Learned estimates of DFT results for known or invented materials (not simulated directly)

With ML-r²SCAN and r²SCAN+rVV10, we obtain for Cd7ZnTe8 (F-43m) a high-frequency dielectric constant of 7.61.